Estimates for ideal, clean interfaces

Task: estimate the surrogate r2SCAN+rVV10 result for NdTe(100) on CuInO<sub>2</sub>(01-12) (remark: this method failed a lab check: work of separation).
Answer: work of separation 1.53 J/m²

Q: What does surrogate r2SCAN+rVV10 give for TaS<sub>2</sub>(0001) on LaCu<sub>2</sub>(0001)?
A: The work of separation is 2.46 J/m².

Q: What does surrogate r2SCAN+rVV10 give for Pm-3m LuMg(100) on C2/c SrAl4O7(110) (remark: this method failed a lab check: work of separation)?
A: The work of separation is 2.47 J/m².

Q: What does surrogate r2SCAN+rVV10 give for Sc<sub>2</sub>C(0001) on Sr<sub>2</sub>NBr(0001) (remark: this method failed a lab check: work of separation)?
A: The work of separation is 0.97 J/m².

Q: What does surrogate r2SCAN+rVV10 give for the interface between Au(111) and CaWO<sub>4</sub>(112) (remark: this method failed a lab check: a work of adhesion's change between two substrates)?
A: The work of separation is 0.49 J/m².

Q: What does surrogate r2SCAN+rVV10 give for the interface between Os(0001) and CeO<sub>2</sub>(111) (remark: this method failed a lab check: a work of adhesion's change between two substrates)?
A: The work of separation is 2.07 J/m².

Task: estimate the surrogate r2SCAN+rVV10 result for TiSb<sub>2</sub>(112) on TiH<sub>2</sub>(101).
Answer: work of separation 1.8 J/m²

Task: estimate the surrogate r2SCAN+rVV10 result for YCo<sub>5</sub>(10-10) on tetragonal BaTiO<sub>3</sub>(100) (remark: this method failed a lab check: work of separation).
Answer: work of separation 2.4 J/m²